ML-r2SCAN predicts that Ti5Ir4Ag in P4/mmm has a permittivity at 633 nm (ε2) of 20.5.

ML-r2SCAN gives Ba3Ga16Ni in Immm a permittivity at 633 nm (ε2) of 29.2.

ML-r2SCAN+rVV10 gives LaO in Fm-3m a permittivity at 633 nm (ε2) of 2.4.

ML-r2SCAN gives Mn3Ga16CuNiPd3 in Cm a permittivity at 633 nm (ε2) of 29.6.

ML-r2SCAN predicts that Sc4In3Au in P4/mmm has a permittivity at 633 nm (ε2) of 15.4.

ML-r2SCAN predicts that Ca2Cu4Fe3Al in P-4m2 has a permittivity at 633 nm (ε2) of 16.5.

ML-r2SCAN predicts that Y3RuPd2 in P4/mmm has a permittivity at 633 nm (ε2) of 12.4.

ML-r2SCAN predicts that Sc5Nb3C8 in Imma has a permittivity at 633 nm (ε2) of 14.2.

ML-r2SCAN predicts that Ti3PdRh2Ga3 in P-62m has a permittivity at 633 nm (ε2) of 29.1.

ML-r2SCAN gives MnPdRuIn in F-43m a permittivity at 633 nm (ε2) of 19.2.

ML-r2SCAN gives ZrNbMn4 in C2/m a permittivity at 633 nm (ε2) of 26.5.

ML-r2SCAN predicts that Y2Pd3 in C2/m has a permittivity at 633 nm (ε2) of 14.2.

ML-r2SCAN predicts that TaSi3Ge6Pt2 in Amm2 has a permittivity at 633 nm (ε2) of 23.5.

ML-r2SCAN predicts that SrRh4Ge6 in I-42m has a permittivity at 633 nm (ε2) of 20.0.

ML-r2SCAN predicts that Ga5Ru6In in Immm has a permittivity at 633 nm (ε2) of 5.7.

ML-r2SCAN predicts that GaO in Fm-3m has a permittivity at 633 nm (ε2) of 1.2.

ML-r2SCAN predicts that Pd4InAl3 in R-3m has a permittivity at 633 nm (ε2) of 2.0.

ML-r2SCAN gives SrRh2Mg10 in Cmcm a permittivity at 633 nm (ε2) of 13.8.

ML-r2SCAN gives Ag4Sn in I4/m a permittivity at 633 nm (ε2) of 17.3.

ML-r2SCAN gives Mg4VIn3 in P4/mmm a permittivity at 633 nm (ε2) of 26.7.

ML-r2SCAN predicts that Ca2PtPd3Ga4 in P-4m2 has a permittivity at 633 nm (ε2) of 12.3.

ML-r2SCAN gives RhMgGe in F-43m a permittivity at 633 nm (ε2) of 10.7.

ML-r2SCAN gives Ca12HfAg9Pd4Pt7 in P-3m1 a permittivity at 633 nm (ε2) of 12.7.

ML-r2SCAN gives Y6NiSc5 in Ima2 a permittivity at 633 nm (ε2) of 15.8.